A fitted model's guesses for real and hypothetical materials.

Q: What does ML-r²SCAN give for orthorhombic Ce₃ZnN(010) in Cmcm?
A: The work function φ is 2.87 eV.

Task: estimate the ML model of the study of adsorption in HSE06 (starting from r2SCAN's structures) result for orthorhombic ordered Hf₀.₇₅Zr₀.₂₅Mo₀.₇₅W₀.₂₅C₂(101) in Pmm2.
Answer: DFT-HSE06 adsorption energy of atomic hydrogen -1.05 eV

Q: What does ML-r2SCAN+U give for triclinic CoRuF₆ in P1?
A: The E_form is -2.12 eV/atom.

Q: What does ML-r²SCAN give for a neutral Rb-site vacancy (V_Rb) in monoclinic RbCeTiS₄ in P2₁/m (Rb-rich limit)?
A: The E_f is 3.03 eV.